Predictions of a model fitted to DFT for possibly hypothetical materials (not calculations).

MgAu on ZnO(0001)
functional: ML-r2SCAN with HSE06 band edges
remark: this method failed a lab check
Schottky barrier height for electrons: -0.36 eV

Mo<sub>2</sub>Al (#140)
functional: ML-r²SCAN
resistivity ρ at 300 K: 28.8 μΩ cm

Sr<sub>4</sub>As<sub>2</sub>S<sub>9</sub> (#165)
functional: ML-r²SCAN
static dielectric constant ε<sub>0</sub>: 12.6

SrCr<sub>2</sub>VO<sub>6</sub> (#39)
functional: ML-r2SCAN+U
shear modulus: 80 GPa

amorphous Ag79Zn11Hf10 oxide
functional: ML-r2SCAN+rVV10
remark: a learned potential made the glass
per-atom formation energy: -1.11 eV per atom

AlCo<sub>5</sub> (#65), (151) surface plane
functional: ML-r²SCAN
work function φ: 4.67 eV

amorphous Sc60Ge40 oxynitride with 24% N
functional: ML-r²SCAN
remark: a learned potential made the glass
ΔE<sub>form</sub>: -2.49 eV per atom

amorphous Al45Sc37Ag18 oxide
functional: ML-r2SCAN+rVV10
remark: a learned potential made the glass
per-atom formation energy: -3.14 eV per atom